Calculated results with some random noise added

At the approximate HSE06 level, a H interstitial complexed with a native O interstitial in m-HfO<sub>2</sub> shows a (1+/1−) charge transition level above the VBM of 2.55 eV.